Estimated by a model fitted to DFT

Compound & Symmetry & Case & Theory & Migration barrier [eV] \\
\hline
SiC & F$\bar{4}$3m & vacancy-assisted diffusion of substitutional chlorine on carbon sites, 3C, -1 charge state & ML-DFT (r2SCAN) & 4.09 \\